- Ni2Si(101) [Pnma] on top of ThIr5(10-10) [P6/mmm]: ML-r2SCAN+rVV10 (remark: this method failed a lab check) work of separation 4.15 J/m²
- Fm-3m ThP(100) on P63/mmc Ru(10-10), fit 3: ML-r2SCAN+rVV10 (remark: this method failed a lab check) work of separation 3.55 J/m²
- La2O2Se(01-11) [P-3m1] on top of ErNiSb(110) [F-43m], coincidence cell 2: ML-r2SCAN+rVV10 (remark: this method failed a lab check) work of separation 1.06 J/m²
- TiH2(101) [I4/mmm] on top of TbScO3(110) [Pnma]: ML-r2SCAN+rVV10 (remark: this method failed a lab check) work of separation 1.37 J/m²
- NbAs(001) [I4_1md] on top of SrWO4(001) [I4_1/a]: ML-r2SCAN+rVV10 (remark: this method failed a lab check) work of separation 1.91 J/m²
- Pb2ZrTiO6(100) [I4mm] [perovskite (110)] on top of CuInSe2(110) [I-42d]: ML-r2SCAN+rVV10 (remark: this method failed a lab check) work of separation 1.00 J/m²
- Ba3MgNb2O9(01-11) [P-3m1] on top of CaWO4(001) [I4_1/a]: ML-r2SCAN+rVV10 (remark: this method failed a lab check) work of separation 1.21 J/m²
- ScRh3(100) [Pm-3m] on top of Rb2CaH4(001) [I4/mmm]: ML-r2SCAN+rVV10 (remark: this method failed a lab check) work of separation 1.32 J/m²
- TiCoSb(110) [F-43m] on top of MoP2(010) [Cmc2_1], coincidence cell 3: ML-r2SCAN+rVV10 (remark: this method failed a lab check) work of separation 2.38 J/m²
- R-3m PtCoO2(0001) on Fm-3m DyH2(111): ML-r2SCAN+rVV10 (remark: this method failed a lab check) work of separation 4.88 J/m²
- P2/c MgWO4(010) on Im-3m Nb(100): ML-r2SCAN+rVV10 (remark: this method failed a lab check) work of separation 1.90 J/m²
- TiS2(0001) [P-3m1] on top of CuRhO2(10-14) [R-3m]: ML-r2SCAN+rVV10 (remark: this method failed a lab check) work of separation 0.97 J/m²